Rough figures, taken from calculations and perturbed at random

When a substitutional N impurity at the O site complexed with a substitutional La impurity at the Hf site in ferroelectric orthorhombic HfO2 is calculated with approximate hybrid DFT (HSE06), the binding energy (positive if bound) for La_Hf′ + N_O^{•••} ⇌ (La_Hf–N_O)^{••} is 0.82 eV.

We ran approximate hybrid DFT (HSE06) on a substitutional In impurity at the Ga site complexed with a substitutional In impurity at the Ga site in beta-Ga2O3 and found that its binding energy (positive if bound) for In_Ga^{×} + In_Ga^{×} ⇌ (In_Ga–In_Ga)^{×} is 0.21 eV.

We ran approximate DFT (r2SCAN) on S interstitial migration in HfSiO4 (space group I41/amd, #141) (zircon-type, -2 charge state) (remark: In r2SCAN a form with the displaced host atom further from the guest, or the host further rearranged, lies up to 0.7 eV below the lowest compact form) and found that its migration energy barrier along the [0 0 1] direction is 0.37 eV.

We ran approximate hybrid DFT (HSE06) on a missing Ga atom complexed with a substitutional S impurity at the As site in cubic GaAs and found that its trap level E_t − E_v (-/0) is 0.27 eV.

When As on C's site next to interstitial C in C (space group Fd-3m) is calculated with approximate hybrid DFT (HSE06), the trap level E_t − E_v (0/+) is 0.92 eV.

We ran approximate hybrid DFT (HSE06) on Sn at a substitutional site complexed with Se at a substitutional site in diamond cubic Si and found that its binding energy (positive if bound) for neutral pair from neutral constituents is -0.14 eV.

When a substitutional N impurity at the O site complexed with a substitutional Ga impurity at the Zr site in monoclinic ZrO2 (space group P21/c, #14) is calculated with approximate hybrid DFT (HSE06), the trap level E_t − E_v (2-/2+) is 3.06 eV.

When a substitutional Mg impurity at the Ga site complexed with a substitutional C impurity at the N site in wurtzite GaN is calculated with approximate hybrid DFT (HSE06), the binding energy (positive if bound) for C_N^{×} + Mg_Ga′ ⇌ (C_N–Mg_Ga)′ is -0.08 eV.

We ran approximate hybrid DFT (HSE06) on a missing O atom complexed with a substitutional Ca impurity at the Al site in alpha-Al2O3 and found that its trap level E_t − E_v (-/0) is 5.09 eV.

We ran approximate hybrid DFT (HSE06) on a substitutional N impurity at the O site complexed with a substitutional Ag impurity at the Zn site in wurtzite ZnO (space group P63mc, #186) (remark: the host may rearrange around N_O(+3)) and found that its binding energy (positive if bound) for p-type limit, E_F = E_v is 1.63 eV.

When F on O's site next to P on Si's site in ZrSiO4 (space group I41/amd) is calculated with approximate hybrid DFT (HSE06), the binding energy (positive if bound) for E_F = E_v + E_g/2 is -1.44 eV.

We ran approximate hybrid DFT (HSE06) on B interstitial migration in AlN (space group P63mc, #186) (wurtzite, +3 charge state) and found that its ΔE_m for migration in the (0 0 1) plane is 0.6 eV.

We ran approximate DFT (r2SCAN) on Cl interstitial migration in InGaAs2 (space group P-4m2, #115) (ordered zinc-blende, +1 charge state) and found that its ΔE_m for migration in the (0 0 1) plane is 1.17 eV.

We ran approximate hybrid DFT (HSE06) on interstitial Na complexed with a substitutional S impurity at the O site in alpha-quartz SiO2 (space group P3221, #154) and found that its binding energy (positive if bound) for E_F = E_v + E_g/2 is -2.71 eV.

When an oxygen–aluminum divacancy in rhombohedral perovskite LaAlO3 is calculated with approximate hybrid DFT (HSE06) (remark: the host may rearrange around v_Al–v_O(+3); the host may rearrange around v_Al(+1)), the binding energy (positive if bound) for v_Al^{•} + v_O^{••} ⇌ (v_Al–v_O)^{•••} is 1.69 eV.

When Br interstitial migration in Y3Al5O12 (space group Ia-3d, #230) (garnet, +1 charge state) is calculated with approximate DFT (r2SCAN), the barrier to long-range migration in three dimensions is 1.16 eV.